# Output of a DFT surrogate for materials that may not exist (not simulated directly)

Calculations on amorphous Si71Ta25La4 oxynitride with 19% N with an ML model of a learned potential yield a ρ of 3.89 g/cc.

Calculations on the W9Se11 (10-10) surface in P6_3/m, no. 176 with ML-r2SCAN yield a vacuum work function of 5.37 eV.